ML estimates for real and hypothetical materials (not calculations):

* InAlP (In content 50%)/AlGaAs (Al content 12.5%) heterostructure on a (001) GaAs substrate: ML-HSE06 + spin-orbit coupling estimated energy gap of the second layer 1.4 eV
* In0.375Ga0.625As0.875Sb0.125/Al0.375Ga0.625As on GaAs(001): ML-HSE06 + spin-orbit coupling estimated energy gap of the second layer 1.8 eV
* In0.5Al0.3125Ga0.1875As/GaAsP (P content 25%) heterostructure on a (001) GaAs substrate: ML-HSE06 + spin-orbit coupling estimated energy gap of the second layer 1.5 eV
* ZnS0.1875Se0.75Te0.0625/SiGe (Ge content 65.625%) heterostructure on a (001) Si0.5Ge0.5 substrate: ML-HSE06 + spin-orbit coupling estimated energy gap of the second layer 0.9 eV
* InAlSb (In content 37.5%)/InAs heterostructure on a (001) InP substrate: ML-HSE06 + spin-orbit coupling estimated energy gap of the second layer 0.35 eV
* Hg0.6875Zn0.1875Cd0.125S0.1875Te0.8125/CdSTe (Te content 87.5%) heterostructure on a (001) Cd0.375Mg0.625Te substrate: ML-HSE06 + spin-orbit coupling estimated energy gap of the second layer 1.2 eV
* ZnSe/Zn0.5625Cd0.4375S on InP(001): ML-HSE06 + spin-orbit coupling estimated energy gap of the second layer 2.2 eV
* In0.25Ga0.75As/InP on GaAs(110): ML-HSE06 + spin-orbit coupling estimated energy gap of the second layer 1.4 eV